The numbers that follow are not calculations or measurements: all are machine-learned estimates of what the specified method would give. Some random noise has been added.

Estimated relaxed separation work (lower of the values for leaving the impurity on the film or on the substrate) for an interface holding 5.9e14 F atoms per square centimetre between Cu3Au (111) and zirconia (101) (tetragonal zirconia type) (remark: not checked against measurements) (ML-estimated DFT-r2SCAN): 0.8 J/m^2.
Applied to In on Si's site next to interstitial O in 4H-SiC (P63mc), ML-estimated DFT-HSE06 gives the binding energy (positive if they attract) (between neutral defects) as 1.3 eV.
For the N(O)–Ca(Ti) pair in antiferrodistortive SrTiO3, we find the ML-estimated DFT-HSE06 E_bind (neutral pair from neutral constituents, positive means attraction) to be 0.2 eV.
Next is a Li–B defect pair (Li_Ge–B_Ge) in diamond-cubic Ge (Fd-3m), where ML-estimated DFT-HSE06 puts the binding energy (positive if they attract) (between neutral defects) at 0.6 eV.
Entry for Sn at a site normally held by Ge at an interface site in the trivanadium silicide (A15)/germanium (001) stack (remark: an idealized interface): ML-estimated DFT-r2SCAN dopant segregation energy (positive if the dopant prefers the semiconductor interior to every interface site) = about -0.6 eV.
The ML-estimated DFT-HSE06 value of the pairing energy (neutral defects, > 0 is attractive) for the (Sb_Si–Cu_i) defect complex in hafnium silicate (I4_1/amd) is 0.8 eV.
[ML-estimated DFT-r2SCAN] The dopant segregation energy (positive if the dopant prefers the semiconductor interior to every interface site) for a single C atom replacing Si at the buried interface of palladium-covered silicon (110) (remark: an idealized interface) is about -1.06 eV.
The ML-estimated DFT-HSE06 result for the binding energy (positive if they attract) (between neutral defects) of Hf on W's site next to interstitial Li in 2H-WSe2 (P63/mmc) is about 1.4 eV.
In this work, the binding energy (positive if they attract) (between neutral defects) for a pair made of interstitial Li and a vacant Si site (Li(i)–Va(Si)) in zinc-blende SiGe (modeled as an ordered alloy) at the ML-estimated DFT-HSE06 level is about 1.5 eV.
Entry for F on O's site next to interstitial Mo in alpha-quartz GeO2 (P3121): ML-estimated DFT-HSE06 E_bind (positive if bound) for neutral defects = about -0.23 eV.
